ML-DFT (r2SCAN) predicts that the (0001) surface of PbO [R-3m] has an ionization potential (IP) of 4.70 eV. ML-DFT (r2SCAN) predicts that the (10-10) surface of AgCaVO4 [P-6] has an ionization potential (IP) of 6.24 eV.